Estimated by a model fitted to DFT

| Crystal | Functional | Remark | Work of separation W_sep [J/m²] |
|---|---|---|---|
| Ni2Si(210)/Ni(111) interface | estimated r2SCAN+rVV10 | this method has passed no lab check, and failed one on pairs that react | 4.54 |
| tetragonal Sn(110)/orthorhombic CoGe2(110) junction | estimated r2SCAN+rVV10 | - | 2.01 |
| pyroxene-type BiGaO3(001)/rhombohedral Bi2Te3(0001) junction | estimated r2SCAN+rVV10 | - | 0.29 |
| P6/mmm YCu5(10-10) on Fm-3m NaF(100) | estimated r2SCAN+rVV10 | this method failed a lab check: work of separation | 0.68 |
| orthorhombic BaPd(111)/monoclinic CuAl(10-1) junction | estimated r2SCAN+rVV10 | - | 2.19 |
| fcc Ac(111)/PbFCl-type LaSF(001) junction | estimated r2SCAN+rVV10 | this method failed a lab check: work of separation | 1.17 |
| Cmcm CaAg(010) on Pm-3m CsPbF3(100) | estimated r2SCAN+rVV10 | this method failed a lab check: work of separation | 1.27 |
| P63/mmc Ti3AlC2(0001) on C2/c BiVO4(11-1) | estimated r2SCAN+rVV10 | this method failed a lab check: work of separation | 3.5 |
| D0a TaNi3(001)/hexagonal WSe2(0001) junction | estimated r2SCAN+rVV10 | this method failed a lab check: work of separation | 1.16 |
| cubic YH2(111)/trigonal Tm2O2S(0001) junction | estimated r2SCAN+rVV10 | this method failed a lab check: work of separation | 2.22 |
| Fm-3m NiSi2(110) on I41/a BaMoO4(001) | estimated r2SCAN+rVV10 | this method failed a lab check: work of separation | 0.47 |
| hexagonal LaZn5(0001)/hexagonal Pd2Si(11-21) junction | estimated r2SCAN+rVV10 | - | 2.82 |
| rhombohedral La4Ti3O12(10-14)/tetragonal BiOBr(001) junction | estimated r2SCAN+rVV10 | - | 0.33 |
| ReB2(10−10)/Nb(110) interface | estimated r2SCAN+rVV10 | this method has passed no lab check, and failed one on pairs that react | 5.44 |
| Fm-3m LaSe(100) on P4/nmm LaSF(001) | estimated r2SCAN+rVV10 | this method failed a lab check: work of separation | 0.74 |
| Pm-3m NdCd(100) on P21/c Co2Al9(001) | estimated r2SCAN+rVV10 | - | 2.76 |
| fcc Ag(100)/fcc Al(111) junction | estimated r2SCAN+rVV10 | - | 2.01 |
| P63/mmc Ti2GaN(0001) on P6/mmm YCo5(0001) | estimated r2SCAN+rVV10 | - | 5.19 |
| monoclinic Sr2Ru3O10(10-1)/cubic Co2MnSi(110) junction | estimated r2SCAN+rVV10 | - | 3.09 |
| P-3m1 Sb2Te(0001) on P-3m1 MgBr2(0001) | estimated r2SCAN+rVV10 | this method failed a lab check: work of separation | 0.18 |
| La(001) on Mo-ended MoB2(0001) (rhombohedral MoB2 structure) | estimated r2SCAN+rVV10 | this method has passed no lab check, and failed one on pairs that react | 2.76 |
| bcc V(110)/cubic CsBr(110) junction | estimated r2SCAN+rVV10 | this method failed a lab check: work of separation | 0.55 |
| Pm-3m Ni3Si(100) on Pnma PdGe(111) | estimated r2SCAN+rVV10 | - | 3.93 |
| tetragonal Ti2N(111)/cubic Ni3Ge(100) junction | estimated r2SCAN+rVV10 | - | 4.99 |